Estimated by a model fitted to DFT

{"compound": "tetragonal NbPd3(001)/trigonal AgScSe2(10-14) interface", "method": "surrogate r2SCAN+rVV10", "remark": "this method failed a lab check: work of separation", "interface separation energy [J/m^2]": 2.06}
{"compound": "trigonal Ti2O(10-10)/hexagonal C(0001) interface", "method": "surrogate r2SCAN+rVV10", "interface separation energy [J/m^2]": 1.51}
{"compound": "Ir(111) deposited on Si3N4(0001) (β-silicon nitride structure)", "method": "surrogate r2SCAN+rVV10", "remark": "this method failed its lab check", "work of interfacial separation per unit area [J/m^2]": 2.88}
{"compound": "Im-3m V(110) on Pm-3m TbHg(100)", "method": "surrogate r2SCAN+rVV10", "interface separation energy [J/m^2]": 3.25}
{"compound": "cubic CuAu3(110)/rhombohedral B13C2(01-12) interface", "method": "surrogate r2SCAN+rVV10", "interface separation energy [J/m^2]": 2.86}
{"compound": "tetragonal Cr5B3(001)/tetragonal ZrH2(101) interface", "method": "surrogate r2SCAN+rVV10", "interface separation energy [J/m^2]": 3.75}
{"compound": "orthorhombic FeAl6(001)/tetragonal ZrO2(101) interface", "method": "surrogate r2SCAN+rVV10", "remark": "this method failed a lab check: work of separation", "interface separation energy [J/m^2]": 1.43}
{"compound": "cubic YbIn(111)/hexagonal Ti(0001) interface", "method": "surrogate r2SCAN+rVV10", "interface separation energy [J/m^2]": 2.79}
{"compound": "cubic RuSe2(100)/cubic Ag3PO4(100) interface", "method": "surrogate r2SCAN+rVV10", "interface separation energy [J/m^2]": 1.34}
{"compound": "monoclinic MoTe2(001)/hexagonal Nb2AlC(10-10) interface", "method": "surrogate r2SCAN+rVV10", "interface separation energy [J/m^2]": 0.93}
{"compound": "cubic Au(111)/cubic Ba3SnO(100) interface", "method": "surrogate r2SCAN+rVV10", "interface separation energy [J/m^2]": 1.98}
{"compound": "orthorhombic Ni3B(010)/cubic VRh3(100) interface", "method": "surrogate r2SCAN+rVV10", "interface separation energy [J/m^2]": 5.44}
{"compound": "Pm-3n Nb3Sn(111) on R-3m Sb2Te3(0001)", "method": "surrogate r2SCAN+rVV10", "remark": "this method failed a lab check: work of separation", "interface separation energy [J/m^2]": 2.38}
{"compound": "cubic Ni(111)/cubic BaSe(100) interface", "method": "surrogate r2SCAN+rVV10", "remark": "this method failed a lab check: work of separation", "interface separation energy [J/m^2]": 1.05}
{"compound": "Pm-3n Mo3Ge(100) on Fmmm Cs2P3(001)", "method": "surrogate r2SCAN+rVV10", "remark": "this method failed a lab check: work of separation", "interface separation energy [J/m^2]": 0.52}
{"compound": "hexagonal Nd(0001)/tetragonal MoSi2(001) interface", "method": "surrogate r2SCAN+rVV10", "interface separation energy [J/m^2]": 3.41}
{"compound": "cubic Mg3P2(110)/cubic BAs(110) interface", "method": "surrogate r2SCAN+rVV10", "interface separation energy [J/m^2]": 1.09}
{"compound": "Fm-3m NaBr(100) on Fd-3m ZnGa2O4(100)", "method": "surrogate r2SCAN+rVV10", "interface separation energy [J/m^2]": 0.78}
{"compound": "I4/mmm Pt2Si(100) on Pmn21 AgCd2GaS4(100)", "method": "surrogate r2SCAN+rVV10", "remark": "this method failed a lab check: work of separation", "interface separation energy [J/m^2]": 1.26}
{"compound": "tetragonal Dy2O2Te(103)/orthorhombic Sr2Nb2O7(010) interface", "method": "surrogate r2SCAN+rVV10", "interface separation energy [J/m^2]": 0.84}
{"compound": "Cmce P(010) on I-42d ZnGeAs2(110)", "method": "surrogate r2SCAN+rVV10", "interface separation energy [J/m^2]": 0.25}
{"compound": "Pm-3m ZrIr3(111) on R-3c TeO3(0001)", "method": "surrogate r2SCAN+rVV10", "remark": "this method failed a lab check: work of separation", "interface separation energy [J/m^2]": 4.51}
{"compound": "cubic Mo3Si(110)/cubic GaAs(110) interface", "method": "surrogate r2SCAN+rVV10", "remark": "this method failed a lab check: work of separation", "interface separation energy [J/m^2]": 3.12}
{"compound": "tetragonal WB(001)/tetragonal Mn2Au(001) interface", "method": "surrogate r2SCAN+rVV10", "interface separation energy [J/m^2]": 3.73}
{"compound": "Os(0001) deposited on GeO2(0001) (quartz structure)", "method": "surrogate r2SCAN+rVV10", "remark": "this method failed a lab check: a work of adhesion's change between two substrates", "work of interfacial separation per unit area [J/m^2]": 0.68}
{"compound": "tetragonal Fe2B(101)/tetragonal CuGaSe2(101) interface", "method": "surrogate r2SCAN+rVV10", "remark": "this method failed a lab check: work of separation", "interface separation energy [J/m^2]": 1.47}
{"compound": "orthorhombic Pd2B(010)/rhombohedral YOF(0001) interface", "method": "surrogate r2SCAN+rVV10", "remark": "this method failed a lab check: work of separation", "interface separation energy [J/m^2]": 0.52}
{"compound": "cubic Ca(110)/tetragonal Co2B(110) interface", "method": "surrogate r2SCAN+rVV10", "interface separation energy [J/m^2]": 3.35}
{"compound": "tetragonal Ni2B(101)/trigonal Sc2C(0001) interface", "method": "surrogate r2SCAN+rVV10", "interface separation energy [J/m^2]": 3.95}
{"compound": "cubic TbMg(110)/triclinic CaGe2O5(10-1) interface", "method": "surrogate r2SCAN+rVV10", "remark": "this method failed a lab check: work of separation", "interface separation energy [J/m^2]": 3.48}
{"compound": "cubic TiTc(110)/cubic Mo3Ga(110) interface", "method": "surrogate r2SCAN+rVV10", "interface separation energy [J/m^2]": 4.89}
{"compound": "cubic Pb(111)/monoclinic Ga2Se3(010) interface", "method": "surrogate r2SCAN+rVV10", "remark": "this method failed a lab check: work of separation", "interface separation energy [J/m^2]": 0.7}